Estimates, from a fitted model

For each compound: ML-estimated E_g [eV]; ML-estimated bulk modulus [gigapascals]; ML-estimated Debye temperature [K]; ML-estimated low-frequency dielectric constant
Ce3LuSe4.8S1.2 = 1.23 69 232 17.7
Fe1.42Sb0.58O4 = 1.93 212 606 19.5
Ga2.75Al0.25AsS3 = 2.50 54 308 10.1
Sm0.92La0.08BSb2O8 = 3.50 120 411 11.3
TaLiSe2O7 = 4.41 40.8 331 22.0
InBi0.76Sc0.24O3 (No. 62) = 2.86 135 361 44.5
Al0.01In0.99As = 0.41 58 244 15.0
Pr3TeBr3O6 = 3.39 78 283 13.9
Zn0.93S0.85Ga0.15P0.07 = 2.64 71 334 9.7
K2Hg2.7Zn0.3Sn2S8 (No. 41) = 2.42 22.9 166 12.6
K2Cu2Bi2Se5 = 0.75 29.9 174 29.3
Zr1.86Tl0.96Rb0.04S4 = 1.52 41.2 218 28.1
Zr2.86N3.8O0.2 = 1.86 214 574 39.7
Rb2AgInCl6 = 3.41 28.6 184 8.1
La1.9Eu0.1V2IO9 = 3.34 86 337 13.7
Cu0.94Pt0.06O = 1.30 126 334 12.2